Surrogate-model predictions

monoclinic HfO2, Sc-on-Hf substitution and N at an interstitial site on neighbouring sites
functional: ML-estimated HSE06
remark: shallow levels aren't counted
+2/+1 charge-state transition energy above the VBM: 1.41 eV

hexagonal La2O3 (P-3m1), N on O's site next to W on La's site
functional: surrogate HSE06
remark: shallow levels aren't counted
0/-1 thermodynamic level (from VBM): 4.47 eV

Si2N2O (Cmc21), nearest-neighbour pair of P substituting for Si and the Fe_Si substitutional defect
functional: ML-predicted HSE06
binding energy (Fermi level at mid-gap): 1.02 eV

α-quartz SiO2, one Cu atom in place of a host Si atom adjacent to an interstitial F atom
functional: ML-HSE06
remark: shallow levels aren't counted
ε(0/-1) measured down from the conduction band edge: 5.91 eV

4H-SiC, Ag_Si substitutional defect in the first coordination shell of Sc occupying one C site
functional: surrogate HSE06
remark: shallow levels aren't counted
ε(0/-1) referenced to the valence band edge: 1.69 eV

rutile SnO2 (P42/mnm), P on Sn's site next to interstitial Co
functional: ML-predicted HSE06
binding energy for all-neutral constituents: 0.14 eV

wurtzite GaN, Ag on Ga's site next to interstitial N
functional: ML-predicted HSE06
energy gain upon Ag_Ga(0) + N_i(+2) → Ag_Ga–N_i(+2): 2.07 eV

B4 ZnO, I on the O sublattice next to a single Zr atom replacing Zn
functional: ML-HSE06
remark: shallow levels aren't counted
transition level above valence band (+3/+1): 2.41 eV

β-Ga2O3 (C2/m), C on O's site next to interstitial Ni
functional: ML-HSE06
remark: shallow levels aren't counted
0/-1 level, VBM-referenced: 3.95 eV

rhombohedral LiTaO3, interstitial Co atom in the 0 charge state
functional: estimated r2SCAN
activation energy for migration: 0.83 eV

ZrO2, interstitial Si atom in the -2 charge state, tetragonal
functional: estimated r2SCAN
migration energy: 1.21 eV

bixbyite In2O3, complex of a calcium atom occupying an indium site and strontium at an indium site
functional: ML-estimated HSE06
remark: shallow levels aren't counted
position of the 0/-1 level above the VBM: 1.01 eV

hafnon, HfSiO4, P on the Si site beside Ag on the Si site
functional: estimated HSE06
energy gain upon Ag_Si(-3) + P_Si(-1) → Ag_Si–P_Si(-4): -0.35 eV

cubic GaAs, Ba_Ga-Ni_i pair
functional: ML-predicted HSE06
binding energy of the -1 complex: 0.28 eV

Hf0.5Zr0.5O2 in hafnia's polar orthorhombic form, with Hf and Zr in alternate (001) planes, substitutional Ga on the Hf sublattice next to a K atom occupying a Zr site
functional: surrogate HSE06
remark: shallow levels aren't counted
E_C − ε(+1/0): 4.91 eV

cubic BAs (F-43m), nearest-neighbor pair of an extra, interstitial cobalt atom and beryllium in place of one boron atom
functional: surrogate HSE06
E_B (neutral): 2.36 eV

α-Al2O3 (R-3c), Sc substituting for Al next to Zr replacing an Al atom
functional: ML-HSE06
fixed-charge binding energy (q = -3): 1.27 eV

β-Si3N4, Fe replacing a Si atom beside As on the Si site
functional: estimated HSE06
remark: shallow levels aren't counted
+1/0 transition level relative to the CBM (downward): 5.25 eV

rutile GeO2, one Cd atom in place of a host Ge atom with one Br atom in place of a host O atom as its nearest neighbour
functional: ML-predicted HSE06
pair binding energy for a Fermi level at the conduction band's bottom: 1.2 eV

MgO (Fm-3m), interstitial Sb [+1], rock-salt
functional: ML-estimated HSE06
rate-limiting migration barrier: 0.97 eV

bulk 2H-MoS2, C on S's site next to Hf on Mo's site
functional: ML-predicted HSE06
complex binding energy for total charge 0: 0.6 eV

bulk 2H-WSe2, S atom occupying a Se site beside a Mg_W substitution
functional: ML-predicted HSE06
stabilization energy of the pair in Mg_W(0) + S_Se(0) → Mg_W–S_Se(0): 0.53 eV

ZrSiO4 (I41/amd), As migration by the vacancy mechanism, zircon-type, on O's site, paired with a vacancy of O, charge +1
functional: ML-predicted r2SCAN
migration barrier: 2.74 eV

rutile TiO2, nearest-neighbor pair of a Ti_i interstitial and interstitial Cl
functional: ML-estimated HSE06
remark: shallow levels aren't counted
depth of the 0/-1 level below the CBM: 0.03 eV

WS2 (P63/mmc), migration of interstitial Si, bulk 2H, charge -2
functional: ML-predicted r2SCAN
diffusion barrier: 1.23 eV

zinc-blende InP (F-43m), Ga on P's site next to interstitial Ni
functional: ML-HSE06
stabilization energy of the pair in Ga_P(0) + Ni_i(0) → Ga_P–Ni_i(0): 0.84 eV

zinc-blende ZnS, complex of Cu substituting for Zn and an extra Na atom between lattice sites at nearest-neighbour separation
functional: ML-HSE06
binding energy for Cu_Zn(-1) + Na_i(+1) → Cu_Zn–Na_i(0): 0.71 eV

C54 TiSi2, B_Ti bound to a nearest-neighbour Ti vacancy
functional: ML-r2SCAN
migration barrier: 3.18 eV

zinc-blende SiGe (F-43m), Ge replacing a Si atom beside an As_Si substitution, an ordered alloy
functional: ML-predicted HSE06
binding energy in the neutral charge state: -0.01 eV

diamond cubic Si (Fd-3m), single Cr interstitial and Pt occupying one Si site side by side
functional: estimated HSE06
remark: shallow levels aren't counted
transition level above valence band (+1/0): 0.36 eV

Ge (Fd-3m), migration of interstitial Co, diamond-cubic, charge 0
functional: surrogate r2SCAN
kinetic barrier to long-range diffusion: 0.14 eV

Ag, Fe on Ag moving with a neighbouring V_Ag, fcc
functional: estimated r2SCAN
migration enthalpy: 0.59 eV